The numbers that follow are not calculations or measurements: all are machine-learned estimates of what the specified method would give. Some random noise has been added.

Estimated HSE06 puts the complex binding energy for neutral defects (positive if bound) for interstitial Fe next to interstitial Mo in diamond-cubic Ge (Fd-3m) at 1.3 eV.
Note that the estimated r2SCAN dopant segregation energy (best interface site relative to the semiconductor interior, negative if the interface is preferred) for an extra molybdenum atom between lattice sites at the junction of Al and SiGe(001) (remark: an idealized interface) is -2.82 eV.
The estimated r2SCAN prediction for the segregation energy (final minus initial energy as the dopant leaves the semiconductor interior for the best interface site) of substitutional phosphorus on the Si site placed at the Mo<sub>3</sub>Ge-on-Si(001) interface (remark: an idealized interface) is about -0.9 eV.
With the estimated HSE06 functional, the association energy for neutral pair from neutral constituents (positive = bound) for Zn on Be's site next to interstitial Ni in wurtzite BeO (P63mc) works out to 1.2 eV.
Method: estimated HSE06; property: Eb (neutral defects, energy released on pairing); structure: Te on O's site next to interstitial Au in cubic Sc2O3 (Ia-3); value: 0.8 eV.
In estimated HSE06, the E_b (neutral pair from neutral constituents, energy released on pairing) associated with the complex formed by a Cr interstitial and a substitutional Ta impurity in silicon is about 1.68 eV.
The estimated HSE06 prediction for the binding energy (positive if they attract) (between neutral defects) of a defect pair of an O vacancy and W in an interstitial position in cuprite (red copper oxide) is 1.2 eV.
According to estimated HSE06, the overall binding energy for a vacant site bordered by three P in substitutional positions in germanium (Ge) (remark: all defects neutral) equals 4.3 eV.
Estimated HSE06 pair binding strength (energy by which the neutral pair lies below its separate neutral constituents) for a defect pair in single-layer MoSe<sub>2</sub> with cadmium substituting for Mo next to the sodium adatom: 2.0 eV.
Estimated E_bind for neutral pair from neutral constituents (positive = bound) for an Al–N defect pair (Al_i–N_i) in Ge (estimated HSE06): 3.0 eV.
Turning to Mo<sub>8</sub>P<sub>5</sub> on Ge(001) with arsenic substituting for Ge at the interface (remark: an idealized interface), the estimated r2SCAN segregation energy per dopant atom amounts to about -1.21 eV.
Question: For Cl on O's site next to F on O's site in wurtzite ZnO (P63mc), what is the binding energy (neutral defects, energy released on pairing) in estimated HSE06? Answer: -0.14 eV.
Density functional theory with estimated HSE06 puts the E_bind (positive = bound) for neutral pair from neutral constituents for a Nb–Sr defect pair (Nb_{i}–Sr_{Y}) in cubic yttrium oxide (No. 206) at 4.6 eV.
Entry for an extra sodium atom between lattice sites at the plane of contact between HfN and SiGe(110) (remark: an idealized interface): estimated r2SCAN segregation energy (final minus initial energy as the dopant leaves the semiconductor interior for the best interface site) = -1.1 eV.
For a Co–Cl defect pair (Co(Si)–Clᵢ) in Si-I, the binding energy E_b (energy cost of separating the pair) for neutral defects at the estimated HSE06 level of theory is 1.3 eV.
Note that the estimated HSE06 interstitial trapping energy for the cobalt interstitial held at a vacancy with three Ga on neighbouring lattice sites in diamond-cubic germanium (Fd-3m, No. 227) (remark: all defects neutral) is 2.9 eV.
Result for the Mg_Ge substitutional defect at the interface that Ge(111) forms with Ni<sub>3</sub>Ge (Cu3Au type) (remark: an idealized interface), estimated r2SCAN level, solute segregation energy (energy with the dopant at its preferred interface site less that with it in the semiconductor): about -1.8 eV.
